ML-r²SCAN+rVV10 predicts that triclinic Te36H34CoMg2O6 (P-1) has a bulk modulus B of 15.1 GPa.